Values estimated by a neural network for possibly hypothetical materials

Ru₂NiSr₃O₉ in P3̄m1 | ML-r2SCAN | electron effective mass 5.6 m_e